# ML estimates for possibly hypothetical materials (not simulated directly)

Task: estimate the ML-r2SCAN with HSE06 band edges result for a F atom occupying a S lattice site in dialuminum trisulfide in I4_1/amd (remark: further charges may be stable).
Answer: (1+/0) thermodynamic transition level above the valence band edge 2.5 eV

Q: What does ML-DFT-r2SCAN give for the a-SiO2–Fe3Cu interface (remark: a learned potential made the glass; this method failed a lab check)?
A: The effective gate work function φm,eff is 4.1 eV.

Q: What does ML-DFT-r2SCAN give for the (001) facet of Zn3In2O6 in P2_1/m (from the bulk band edges)?
A: The IP is 6.4 eV.

Q: What does ML-r2SCAN+rVV10 give for Al0.58B0.36Si0.06OxNy glass (N/(N+O) = 0.5) (remark: a learned potential made the glass)?
A: The formation energy is -2.0 eV per atom.

Q: What does ML-DFT-r2SCAN give for Ca3Zn2Sn2 in C2/m?
A: The plasma frequency is 3.3 eV.

Task: estimate the ML-DFT-r2SCAN result for the (112) facet of CuCd2GaS4 in I-4 (from the bulk band edges).
Answer: IP 5.5 eV

Task: estimate the ML-DFT-r2SCAN result for SiO2/HfO2 (amorphous, oxide dipole layer with B/La = 50/50, B + La dose: 3.6×10¹⁴ atoms/cm²) (remark: a learned potential made the glass; this method failed a lab check; the HfO2 is largely crystalline).
Answer: ΔVth -0.47 V

Task: estimate the ML-r2SCAN+rVV10 with HSE06 band edges result for LaInO3(100) covered by W(110).
Answer: φBn 0.8 eV

Task: estimate the ML-DFT-HSE06 result for Ba2PrRuO6 in C2/m.
Answer: high-frequency dielectric constant ε∞ 5.0

Task: estimate the ML-DFT-r2SCAN result for TiPd2In2 in C2/m.
Answer: plasma frequency 3.3 eV

Task: estimate the ML-DFT-r2SCAN result for the (110) facet of Ag4SiSe4 in Cm.
Answer: IP 5.4 eV

Task: estimate the ML-DFT-r2SCAN result for Ni3Be on amorphous SiO2 (remark: a learned potential made the glass; this method failed a lab check).
Answer: effective gate work function φm,eff 4.4 eV

Q: What does an ML model of a dielectric-dependent hybrid+SOC give for AgTaO3/Y0.5Bi0.5ScO3 on LaAl0.75Ga0.25O3(001) (remark: this method failed a lab check)?
A: The conduction-band edge of Y0.5Bi0.5ScO3 above that of AgTaO3 is 1.4 eV.

Task: estimate the ML-DFT-r2SCAN result for the (110) facet of Mg2PdSn in F-43m.
Answer: work function φ 4.0 eV

Q: What does ML-DFT-HSE06 give for a N vacancy in C11H16N4O5 in P2_1 (remark: further charges may be stable)?
A: The (0/1-) thermodynamic transition level above the valence band edge is 3.2 eV.

Q: What does ML-r2SCAN+rVV10 give for La(111) on Ni2B(101) (CuAl2 structure) (remark: this method failed a lab check)?
A: The W_sep is 3.6 J/m2.